Approximate values from a learned model for known or invented materials (not simulated directly):

[ML-r²SCAN+rVV10] Zr24Te18Se58 glass (remark: a learned potential made the glass): formation energy = -0.82 eV/atom
[ML-r²SCAN, quasi-harmonic to first order] Sc7HfO4P4 (P21): αV/3 at 300 K (r2SCAN) = 8.9 ppm/K
[ML-DFT-r2SCAN] hafnium oxide covered by CuTc (remark: a learned potential made the glass): work of separation with slabs frozen at the interface geometry = 1.59 J/m²
[ML-r²SCAN+rVV10] Li5Al5Cd6Hg4Te20 (#44), 300 K: phonon thermal conductivity of the isotopically pure crystal = 0.93 W/mK
[ML-DFT-r2SCAN] In3CrSe6 (#146): elastic shear modulus = 25.6 GPa
[ML-DFT-r2SCAN] Li2Sc(HVO4)(VO4) (#2), (001) surface: valence band maximum below the vacuum level = 7.58 eV
[ML-r²SCAN+rVV10 with HSE06 band edges] trigonal silicon ditelluride (10-10)/orthorhombic platinum dioxide (110) (remark: this method failed a lab check): electron barrier height = 0.76 eV
[ML-DFT-r2SCAN] SrCa2La7Yb6Te19 (#10), (001) surface: γ_surf = 0.49 J/m²